The following values are all machine-learning estimates of the named functional's results, rather than calculations or measurements. Some random noise has been added.

Entry for the Ir (001)/Pd2Si (10-11) interface with 11.0 atoms/nm² of C (remark: not checked against measurements): estimated DFT (r2SCAN) separation energy per unit area (after relaxation, impurity kept on the side that minimizes the energy) = 1.6 J m-2.
With estimated hybrid DFT (HSE06), the stepwise interstitial binding energy for the vacancy-centred SbV cluster in diamond cubic Si (Fd-3m) after capturing interstitial O (remark: all defects neutral) is about 2.1 eV.
With exchange and correlation described by estimated DFT (r2SCAN), the interface segregation energy (lowest-energy interface site minus semiconductor bulk site) for PdSi on Ge (001) with an extra Ag atom between lattice sites at the interface (remark: an idealized interface) is -2.4 eV.
As for interstitial Pd placed at the Ni3Ge (Cu3Au type)-on-Si (110) interface (remark: an idealized interface), the interfacial segregation energy with estimated DFT (r2SCAN) comes out at -1.7 eV.
At the estimated hybrid DFT (HSE06) level, the pair binding energy (neutral pair from neutral constituents, positive means attraction) for a substitutional Cu impurity at the Si site complexed with a Pt interstitial defect in zinc-blende Si0.5Ge0.5 (F-43m, compositionally ordered alloy) is 1.8 eV.
With the estimated r2SCAN+rVV10 functional, the relaxed separation energy per unit area for the Al (001)-on-Ti-ended TiB2 (0001) interface carrying 10.5 atoms/nm² of Cl (remark: this method has passed no lab check, and failed one on pairs that react) works out to 0.37 J m-2.
According to estimated DFT (r2SCAN), the relaxed adhesion energy (work per area to split the interface, minimized over which surface keeps the impurity) for the Be (0001)-on-Nb-ended NbB2 (0001) interface carrying N impurities at 5.2e14 cm⁻² (remark: not checked against measurements) equals 3.0 J m-2.
What does estimated hybrid DFT (HSE06) give for the binding energy (positive if they attract) (between neutral defects) of a pair made of Zn substituting for W and Na at an interstitial site in 2H-Se2W (P63/mmc)? about 1.4 eV.
In the estimated hybrid DFT (HSE06) description of the C–Cd complex (C(O)–Cd(Hf)) in monoclinic HfO₂ (P2₁/c), the association energy for neutral defects (positive if bound) is about 2.47 eV.
For reference, the estimated hybrid DFT (HSE06) binding energy (positive if they attract) (between neutral defects) for P on O's site next to interstitial Ni in cubic Sc2O3 (Ia-3) is 3.8 eV.
We report the estimated hybrid DFT (HSE06) binding energy (positive if they attract) (between neutral defects) for the Sc-Ag pair (Sc_i–Ag_i) in IGZO (InGaZnO4) (P2/m, ordered alloy structure) as 0.17 eV.
With the estimated hybrid DFT (HSE06) functional, the binding energy (positive if they attract) (between neutral defects) for the Sc–Ca complex (Sc_i–Ca_Ge) in zincblende SiGe (ordered arrangement of the alloy atoms) works out to about 3.0 eV.
Estimated hybrid DFT (HSE06) puts the binding energy Eb (> 0 is attractive) for neutral defects for Ba on Ge's site next to vanadium on Ge's site in diamond-cubic Ge (Fd-3m) at 2.1 eV.
